{"formula": "monoclinic SrAgCrSe3", "sg": "P21/m", "xc": "ML-DFT (r2SCAN)", "estimated direct-gap volume deformation potential aV [eV]": -1.33}
{"formula": "tetragonal CuCrAsO6", "sg": "P42nm", "xc": "ML-r2SCAN+U", "minimum phonon thermal conductivity [W/m-K]": 2.05}